These calculated values have been blurred a little, so none is exact.

What does approximate HSE06 give for the (2-/0) CTL above the VBM of Na on Zn's site next to interstitial H in zinc-blende ZnS (F-43m)? about 2.49 eV.
Next is the Y(Al)-H(i) associate in corundum (Al2O3), where approximate HSE06 puts the (-/+) CTL above the VBM at 5.36 eV.
In the case of the F(O)-F(O) associate in wurtzite BeO (remark: F_O–F_O(-3) may not be converged), the (3-/2-) CTL above the VBM from approximate HSE06 is about 8.83 eV.
For the Be(Ga)-C(O) associate in β-Ga2O3, the approximate PBE0 (-/+) CTL above the VBM is 3.6 eV.
In the case of La on Hf's site in HfO2 (Pca21) (remark: the host may rearrange around La_Hf(+1); the host may rearrange around La_Hf(+2)), the (+/2+) CTL above the VBM from approximate r2SCAN is -0.21 eV.
Going by approximate PBE0, the (-/0) CTL above the VBM for the Na(Mg)-Na(Mg) associate in MgO (Fm-3m, cubic) should be 0.94 eV.
Checked the approximate HSE06 (2-/-) CTL above the VBM for the Be(B)-Be(B) associate in h-BN and got about 2.44 eV.
The table lists the approximate r2SCAN (0/+) CTL above the VBM for O on S's site next to Re on Mo's site in 2H-MoS2 (P63/mmc) as about 0.6 eV.
With approximate r2SCAN, the (2-/0) CTL above the VBM for the N(O)-F(i) associate in monoclinic HfO2 (P2_1/c, monoclinic) (remark: N_O–F_i(0) can rearrange into a lower defect; N_O–F_i can rearrange into a lower defect) is about 2.0 eV.
If you need the (+/2+) CTL above the VBM for the Al(C)-P(C) associate in cubic diamond (C), approximate r2SCAN gives about -0.30 eV.
Density functional theory with approximate r2SCAN puts the (0/+) CTL above the VBM for the Cl(C)-O(i) associate in 4H-SiC (P6_3mc, hexagonal) at 1.7 eV.
Going by approximate r2SCAN, the (2-/-) CTL above the VBM for the Ag(Cd)-P(Te) associate in zinc blende CdTe (F-43m, cubic) should be 0.8 eV.
